formula  symmetry  theory  remark  result
amorphous Mo24Hf56Zr20  -  ML-r2SCAN  a learned potential made the glass; the modulus is about 15% above a fully relaxed glass's  Young's modulus of elasticity 87 GPa
orthorhombic Ba6Au3Sb  Amm2  ML-r2SCAN  -  modulus of rigidity 9.6 GPa
monoclinic Ti9VZnC6  C2/m  ML-r2SCAN, quasi-harmonic to first order  -  mean linear thermal expansion coefficient at 300 K from r2SCAN 6.1 ppm/°C
cubic Dy3Ni6Sn2  Im-3m  ML-r2SCAN  -  plasma frequency 1.83 eV